Q: What does ML-r²SCAN+U give for the manganese scandium oxide MnSc$_{4}$O$_{8}$ in No. 12 (at 300 K)?
A: The k$_{L}$ (no isotope scattering) is 13.4 W m⁻¹ K⁻¹.